amorphous Mo83B17 was studied in ML-r2SCAN (remark: a learned potential made the glass), where its density equals 9.41 g/cm³. A neutral v(Ir) center in rhombohedral Ba7Ir12B12 (R-3m, No. 166) (μ_Ir at the Ir-rich limit) was studied in ML-r2SCAN, where its defect formation energy equals 2.25 eV. Within ML-G0W0 with spin-orbit coupling, hexagonal Cs2Ta3Mo3Te3P3 (P-6, No. 174) is found to have an estimated band gap of 0.27 eV. Within ML-r²SCAN with HSE06's shift, amorphous Zr60La19Mo16Ti5 oxide (remark: a learned potential made the glass; this method failed a lab check) is found to have an estimated Tauc gap of 4.11 eV. S on N's site in SrMg2N2 (P-3m1) (in the growth that favours it most) was studied in ML-r²SCAN with HSE06 band edges (remark: further charges may be stable), where its formation energy with Fermi level in mid gap equals 1.57 eV. Within ML-r²SCAN+rVV10, CuAu (101) on an α-silicon nitride-structured Si3N4 (10−10) substrate (remark: this method failed a lab check) is found to have a work of separation of 1.67 J/m². NiAl (110) on a LiTaO3 (11−20) substrate was studied in ML-r²SCAN+rVV10 with HSE06 band edges, where its electron barrier equals 1.14 eV. Imma Ca3GeO(121) on P63/mmc Zr3Al3C5(0001) was studied in ML-r²SCAN+rVV10 (remark: this method failed a lab check), where its work of separation equals 1.48 J/m².